A fitted model's guesses for real and hypothetical materials

Formula; Space group; Case; Theory; Result
SeTa2; C2/m, monoclinic; (131) face; an ML model of the study of adsorption in HSE06 (starting from r2SCAN's structures); adsorption energy E_ads of CO calculated with the HSE06 hybrid functional -1.37 eV
Pd5SiY; P4/mmm, tetragonal; (001) face; ML-RPBE; DFT (RPBE) adsorption energy for O* -0.16 eV
YVCo3; P4/nmm; (001) surface; ML-RPBE; DFT (RPBE) adsorption energy for H* -0.57 eV
Co4Pd; I4/m, tetragonal; (121) face; ML-DFT-r2SCAN; F adsorption energy (r2SCAN) -0.74 eV
MnPd5Pt6; Immm; (010) surface; ML-DFT-r2SCAN; CO adsorption energy (r2SCAN) -2.12 eV
C5H3CuIN3S; P21/c; (010) surface; an ML model of the study of adsorption in HSE06+D4 (starting from r2SCAN+rVV10's structures); energy change on sulfur adsorption using the HSE06 hybrid functional with Grimme's D4 dispersion 0.65 eV
Hf6N8Ti; P-1, triclinic; (101) face; an ML model of the study of adsorption in HSE06+D4 (starting from r2SCAN's structures); energy change on nitrogen adsorption using the HSE06 hybrid functional with Grimme's D4 dispersion 0.28 eV
LaZn5Pd2; P6/mmm; (21-30) surface; ML-RPBE; DFT (RPBE) adsorption energy for H* -0.26 eV
LiTiW; P4/nmm, tetragonal; (001) face; ML-RPBE; DFT (RPBE) adsorption energy for H* -0.32 eV
Cr5Se4; I4/m, tetragonal; (110) face; an ML model of the study of adsorption in HSE06+D4 (starting from r2SCAN's structures); energy change on hydrogen adsorption using the HSE06 hybrid functional with Grimme's D4 dispersion 0.36 eV
Y3Pd2Ga3; P-62m; (11-21) surface; ML-RPBE; DFT (RPBE) adsorption energy for O* -2.07 eV
PdSnSr; I4mm, tetragonal; (110) face; an ML model of the study of adsorption in HSE06 (starting from r2SCAN's structures); Cl adsorption energy (HSE06) -2.01 eV